ML-r2SCAN meta-GGA gives Cr2AgYO8 (space group I-4) a static ε_r of 14.9.

ML-r2SCAN+rVV10 with HSE06 band edges predicts that germanium difluoride (100) with a sodium chloride (100) overlayer has a ΔE_v (NaCl relative to GeF2) of -0.46 eV.